According to ML-DFT-r2SCAN, Pd$_7$V$_3$ in P$\bar{1}$ has a longitudinal wave velocity of 5.1 km s⁻¹.